SiC(100) [F-43m] with a L12 Ni3Si(100) overlayer was studied in ML-r2SCAN+rVV10 (remark: this method failed a lab check), where its work of separation equals 5.42 J/m². Within ML-r2SCAN+rVV10, P6/mmm YGa2(0001) on P63/mmc InSe(0001) (remark: this method failed a lab check) is found to have a work of separation of 2.05 J/m². Within ML-r2SCAN+rVV10, hexagonal CdSe(11-20) with a rhombohedral NaScO2(10-14) overlayer (remark: this method failed a lab check) is found to have a work of separation of 0.44 J/m². Within ML-r2SCAN+rVV10, orthorhombic Sr2Sn(101) with a monoclinic TaSb2(001) overlayer (remark: this method failed a lab check) is found to have a work of separation of 1.86 J/m². Within ML-r2SCAN+rVV10, rhombohedral Ba2NF(10-14) with a cubic Sr3SnO(100) overlayer (remark: this method failed a lab check) is found to have a work of separation of 1.02 J/m². Within ML-r2SCAN+rVV10, β-ZrMo2O8(001) with a monoclinic AlGa3N4(010) [wurtzite (11-20)] overlayer (remark: this method failed a lab check) is found to have a work of separation of 1.68 J/m². P63/mmc C(0001) on Pmc21 AlGaN2(100) [wurtzite (11-20)] was studied in ML-r2SCAN+rVV10 (remark: this method failed a lab check), where its work of separation equals 0.38 J/m². cubic OsSi(100) with a cubic LuS(100) overlayer was studied in ML-r2SCAN+rVV10 (remark: this method failed a lab check), where its work of separation equals 2.80 J/m². cubic TiN(100) with a monoclinic Pt3Si(10-1) overlayer was studied in ML-r2SCAN+rVV10 (remark: this method failed a lab check), where its work of separation equals 2.11 J/m². orthorhombic InSbS3(001) with a cubic Cu3NbS4(100) overlayer was studied in ML-r2SCAN+rVV10 (remark: this method failed a lab check), where its work of separation equals 0.53 J/m². Within ML-r2SCAN+rVV10, cubic Li3Sb(110) with a tetragonal Ba2ZrO4(110) overlayer (remark: this method failed a lab check) is found to have a work of separation of 1.29 J/m². Within ML-r2SCAN+rVV10, cubic ZrO2(111) with a hexagonal BaAgP(0001) overlayer (remark: this method failed a lab check) is found to have a work of separation of 0.44 J/m².